{"formula": "orthorhombic As2O5(100) with a cubic CaF2(111) overlayer", "xc": "ML-r²SCAN+rVV10", "remark": "this method failed a lab check", "W_sep [J m⁻²]": 0.60}
{"formula": "P42/mnm SnO2(100) on F-43m AlSb(110)", "xc": "ML-r²SCAN+rVV10", "remark": "this method failed a lab check", "W_sep [J m⁻²]": 1.66}